Calculated results with some random noise added

| crystal | space group | case | theory | pairing energy (isolated defects minus complex) for Sc_Zr′ + Sc_Zr′ -> (Sc_Zr–Sc_Zr)′′ [eV] |
|---|---|---|---|---|
| monoclinic ZrO2 | P21/c | Sc on Zr's site next to Sc on Zr's site | approximate HSE06 hybrid DFT | -0.02 |